{"compound": "Cs2Cu2CaCl6", "space_group": "C2/m, monoclinic", "method": "ML-r²SCAN+U+rVV10", "electron effective mass m* [mₑ]": 0.45}
{"compound": "ScFeRuGa", "space_group": "P-6m2, hexagonal", "method": "ML-r2SCAN", "ΔEf [eV atom⁻¹]": -0.33}